Properties predicted by machine learning for known or invented materials (not simulated directly):

Calculations on a hexagonal WN (10-10) contact on orthorhombic BaNb2O6 (001) with ML-r2SCAN+rVV10 with HSE06 band edges (remark: this method failed a lab check) yield an n-type Schottky barrier height of 0.57 eV. With ML-r2SCAN+rVV10 with HSE06 band edges, we obtain for P63/mmc Tl(10-11) on Fm-3m PbTe(100) (remark: this method failed a lab check) an n-type Schottky barrier height of -0.37 eV.